For Co2ScF9 (P-3m1, No. 164), the room-temperature ML-estimated average atomic volume is 14.38 Å³ per atom.